Machine-learning estimates, not calculations

With estimated HSE06 hybrid DFT, we obtain for Si on O's site next to W on Hf's site in monoclinic HfO2 (P21/c) a binding energy (positive if they attract) (Si_O(-2) + W_Hf(0) → Si_O–W_Hf(-2)) of 1.17 eV.